Machine-learning estimates for known or invented materials.

Calculations on Ba1 O1 S1 Sr1 (P4/nmm, no. 129) with ML-r²SCAN yield a hole effective mass mh* of 1.29 mₑ. Calculations on glassy silicon zinc aluminum oxide (Si0.83Zn0.12Al0.05O1.855) with ML-r2SCAN+rVV10 (remark: a learned potential made the glass) yield an elastic modulus of 64 GPa.